Y6Sb4O12Se3 (space group Fd-3m), 300 K
functional: ML-DFT (r2SCAN)
isotopically pure lattice thermal conductivity: 1.89 W m⁻¹ K⁻¹

indium(110)/CaZnF4(101) interface, lattice match 2
functional: ML-r²SCAN+rVV10
remark: this method failed a lab check
work of separation W_sep: 0.57 J/m2

beryllium oxide (11-20)/titanium hydride (101) interface
functional: ML-r²SCAN+rVV10
remark: this method failed a lab check
work of separation W_sep: 0.97 J/m2

Al2BP3O12 (space group R-3m)
functional: ML-DFT (r2SCAN)
estimated electronic band gap: 6.54 eV